Surrogate-model predictions

P63/mmc Re(0001) on Fd-3m LuRh2(110) was studied in ML-estimated r²SCAN+rVV10, where its work of separation equals 4.38 J/m². Within ML-estimated r²SCAN+rVV10, orthorhombic Pd3Te2(010) on tetragonal SnF4(001) (remark: this method failed a lab check: work of separation) is found to have a work of separation of 0.46 J/m². cubic BaMoO3(100) on orthorhombic SrNbO3(010) was studied in ML-estimated r²SCAN+rVV10, where its work of separation equals 3.21 J/m². Fm-3m ZrC(100) on Immm Rb2PtS2(001) was studied in ML-estimated r²SCAN+rVV10 (remark: this method failed a lab check: work of separation), where its work of separation equals 0.38 J/m². cubic Li2O(111) on cubic BP(111)A was studied in ML-estimated r²SCAN+rVV10, where its work of separation equals 1.72 J/m². Fm-3m NdSe(100) on 6H SiC(10-10) was studied in ML-estimated r²SCAN+rVV10 (remark: this method failed a lab check: work of separation), where its work of separation equals 2.33 J/m². Within ML-estimated r²SCAN+rVV10, cubic ZrN(100) on cubic LaPb3(100) is found to have a work of separation of 1.29 J/m². Within ML-estimated r²SCAN+rVV10, cubic VIr3(100) on tetragonal CuAlS2(110) (remark: this method failed a lab check: work of separation) is found to have a work of separation of 2.53 J/m². orthorhombic MoGe2(101) on cubic BN(100) was studied in ML-estimated r²SCAN+rVV10 (remark: this method failed a lab check: work of separation), where its work of separation equals 2.49 J/m². Within ML-estimated r²SCAN+rVV10, orthorhombic NiGe(101) on hexagonal MoP(10-10) is found to have a work of separation of 2.46 J/m². Ca(111)/Ti-terminated tetragonal perovskite-structured PbTiO3(100) was studied in ML-estimated r²SCAN+rVV10 (remark: this method failed a lab check: a work of adhesion's change between two substrates), where its work of separation equals 2.34 J/m². Within ML-estimated r²SCAN+rVV10, cubic ZrN(100) on orthorhombic CrSBr(001) (remark: this method failed a lab check: work of separation) is found to have a work of separation of 0.65 J/m². Within ML-estimated r²SCAN+rVV10, monoclinic TaSb2(001) on tetragonal RuO2(100) is found to have a work of separation of 3.76 J/m². P-6m2 NbN(10-10) on Pm-3n V3Sb(110) was studied in ML-estimated r²SCAN+rVV10, where its work of separation equals 4.1 J/m². Within ML-estimated r²SCAN+rVV10, W(100) (Im-3m) on cubic BaZrO3(100) (remark: this method failed a lab check: work of separation) is found to have a work of separation of 2.38 J/m². Within ML-estimated r²SCAN+rVV10, orthorhombic PtSi(101) on cubic Al(111) is found to have a work of separation of 2.57 J/m². Within ML-estimated r²SCAN+rVV10, P63/mmc InSe(0001) on Fm-3m Rb2O(111) is found to have a work of separation of 0.33 J/m². cubic LuIr2(100) on tetragonal Hf2Si(101) was studied in ML-estimated r²SCAN+rVV10, where its work of separation equals 4.4 J/m². hexagonal WC(10-10) on cubic HoMg(100) was studied in ML-estimated r²SCAN+rVV10, where its work of separation equals 3.87 J/m². hexagonal Ru7B3(10-10) on orthorhombic CaTi2O4(001) was studied in ML-estimated r²SCAN+rVV10, where its work of separation equals 2.75 J/m². Within ML-estimated r²SCAN+rVV10, tetragonal WB(001) on monoclinic LuNbO4(110) (remark: this method failed a lab check: work of separation) is found to have a work of separation of 1.03 J/m². Within ML-estimated r²SCAN+rVV10, trigonal Ag2F(10-10) on cubic CuI(100) (remark: this method failed a lab check: work of separation) is found to have a work of separation of 0.72 J/m². Within ML-estimated r²SCAN+rVV10, monoclinic NdSe2(100) on cubic MgO(100) is found to have a work of separation of 0.48 J/m². Within ML-estimated r²SCAN+rVV10, cubic ZrRh3(111) on cubic V3Ge(100) is found to have a work of separation of 4.51 J/m².